Estimates, from a fitted model

For each compound: ML-estimated energy gap [electron volts]; ML-estimated linear thermal expansion coefficient [ppm/K]
Ga1.94Bi0.06O3 = 4.76, 6.6
In3Tl2SbTe8 = 0.79, 18
AgSmS2 = 2.17, 13
Al0.7In0.3N = 3.69, 4.4
Cs2N0.1S0.9O4 = 5.88, 34
Cr0.15V0.85I2 = 2.09, 22
BiV2HoO8 = 2.64, 6.1
In0.05Cs1.95WS4 = 2.55, 30
HgAl4TeAs4 = 1.61, 5.4
MgAg2SnS4 = 2.17, 5.0
CdEu2Ge2S6O = 2.32, 10
HgCs4I6 = 3.32, 38
Ce0.9Pt0.1Fe4P12 = 0.12, 8
H8IrN2Br6 = 2.13, 31
In0.98Ga0.02As0.01P0.99 = 1.38, 4.8
SrBaSiSe4 = 3.18, 16